{"formula": "Mg14ZnCoSe16", "sg": "Pmmm", "xc": "ML-r2SCAN+U", "splitting between the top valence band and the next same-spin band [eV]": 0.048}